Machine-learning estimates, not calculations

According to ML-predicted HSE, a Mg–N defect pair (Mg<sub>Si</sub>–N<sub>i</sub>) in 4H-silicon carbide has an E<sub>b</sub> (positive if bound) for Mg<sub>Si</sub>′′ + N<sub>i</sub><sup>×</sup> -> (Mg<sub>Si</sub>-N<sub>i</sub>)′′ of 0.53 eV.